Approximate values from a learned model for possibly hypothetical materials

Within ML-RPBE, a (114) slab of orthorhombic Ge3La2Pd in Imm2 is found to have an O adsorption energy (RPBE) of -1.34 eV.
A (20-1) slab of monoclinic Hf4N8Sc3 in C2/m was studied in ML-DFT (r2SCAN), where its adsorption energy E_ads of O at the r2SCAN level equals -0.20 eV.
A (001) slab of orthorhombic B6Ir2Mn3 in Amm2 was studied in an ML model of the study of adsorption in HSE06 (starting from r2SCAN+rVV10's structures), where its E_ads(S) from HSE06 equals -1.55 eV.
The (101) surface of TiPd in P4/mmm was studied in ML-RPBE, where its H adsorption energy (RPBE) equals -0.64 eV.
A (101) slab of tetragonal Cu3Pt4Sn in I4/mmm was studied in ML-DFT (r2SCAN), where its adsorption energy E_ads of H at the r2SCAN level equals -0.58 eV.
Within an ML model of the study of adsorption in HSE06+D4 (starting from r2SCAN's structures), a (010) slab of monoclinic Mn2Na2O7Si2 in P21/c is found to have a HSE06-D4 Ead of S of -0.13 eV.
Within ML-RPBE, a (001) slab of orthorhombic Ca3Cu2 in Cmc21 is found to have a C adsorption energy (RPBE) of 2.82 eV.
A (11-22) slab of trigonal Sc2Te3 in P-31c was studied in an ML model of the study of adsorption in HSE06 (starting from r2SCAN's structures), where its E_ads(H) from HSE06 equals 0.69 eV.